NiCuCaF6 (C2, no. 5) by ML-r²SCAN+U → elastic anisotropy index Aᵁ 1.45
HfU3Cs2O12 (R-3m, no. 166) by ML-r²SCAN → V/N 19.2 Å³ per atom
BaNa4Sb2 (R-3m, no. 166), at 300 K by ML-r²SCAN+rVV10 → percentage contribution of four-phonon processes to the scattering of heat-carrying phonons 12.7
AlCd2Pt5Si7 (R3m, no. 160) by ML-r²SCAN → bulk modulus B 145 GPa
GaNbO4 (Pbcn) by ML-r²SCAN shifted to the HSE06 gap → static electronic birefringence 0.097
C12H8F6Br2 (P-1, no. 2) by ML-r²SCAN+rVV10 → electron effective mass m_n* (density of states) 4.4 m0
Mn3CuO8 (C2/m, no. 12), at 300 K by ML-r²SCAN+U → lattice thermal conductivity at a grain size of 100 nm 7.5 W m-1 K-1
GeCu6Sc5 (Cmmm, no. 65) by ML-r²SCAN → imaginary dielectric function ε_2 (interband only) at 0.75 eV 44.6